Estimates for ideal, clean interfaces

RbLuO2(10-14) (R-3m)/SrSi6N8(110) (Imm2) junction by ML-estimated r²SCAN+rVV10 -> separation work 1.3 J/m²
PtSi(100) (Pnma)/Os(0001) (P6_3/mmc) junction by ML-estimated r²SCAN+rVV10 -> separation work 4.06 J/m²
RhSi(110) (P2_13)/FePt(101) (P4/mmm) junction by ML-estimated r²SCAN+rVV10 -> separation work 3.26 J/m²
R-3 MgPSe3(0001) on P63/mmc WSe2(0001) by ML-estimated r²SCAN+rVV10 -> separation work 0.27 J/m²